Rough figures, taken from calculations and perturbed at random.

With approximate DFT-r2SCAN, the change in the band offsets of Si0.5Ge0.5 relative to Si for a substitutional N impurity (Ge or Si site) at the Si0.5Ge0.5-on-Si(110) interface (1.19×10¹⁴ per cm²) (remark: another sort of site lies lower; the alloy is an ordered stand-in) is about 0.00 eV.
Approximate DFT-HSE06 predicts the change in the band offsets of Si0.5Ge0.5 relative to Ge for C substituting for Ge or Si at the interface between Si0.5Ge0.5 and the Ge(001) substrate (1.55×10¹⁴ per cm²) (remark: the alloy is an ordered stand-in) to be 0.00 eV.
Approximate DFT-HSE06 predicts the change in the band offsets of Si0.75Ge0.25 relative to Si for a substitutional C impurity (Ge or Si site) at the Si0.75Ge0.25-on-Si(001) interface (1.69×10¹⁴ per cm²) (remark: the alloy is an ordered stand-in) to be about -0.01 eV.
Note that the approximate DFT-HSE06 change in the band offsets of In0.5Al0.5As relative to InP for B in place of Al or In at the interface of In0.5Al0.5As on InP(001) (1.43×10¹⁴ per cm²) is about 0.02 eV.
The approximate DFT-HSE06 prediction for the change in the band offsets of Al0.25Ga0.75N relative to GaN of As incorporated on the N sublattice at the Al0.25Ga0.75N-on-GaN(0001) interface (2.85×10¹⁴ per cm²) is about -0.21 eV.
If you need the change in the band offsets of In0.25Ga0.75N relative to GaN for the Al-for-Ga or Al-for-In substitution at the heterointerface of In0.25Ga0.75N on (0001)-oriented GaN (2.85×10¹⁴ per cm²), approximate DFT-HSE06 gives 0.04 eV.
Using approximate DFT-HSE06, we find that the change in the band offsets of In0.5Al0.5As relative to InP for the B-for-Al or B-for-In substitution at the heterointerface of In0.5Al0.5As on (001)-oriented InP (1.43×10¹⁴ per cm²) is 0.00 eV.
The approximate DFT-HSE06 impurity-induced band-offset change (Ge minus Si) for lead substituted for germanium or silicon at the interface of Ge grown on Si(110) (1.59×10¹⁴ per cm²) is -0.01 eV.
For interstitial O at the Si/Si0.75Ge0.25(001) interface (1.66×10¹⁴ per cm²) (remark: the alloy is an ordered stand-in; a nearly equal site gives another shift), the band offset shift (Si − Si0.75Ge0.25) expected from approximate DFT-HSE06 is -0.1 eV.
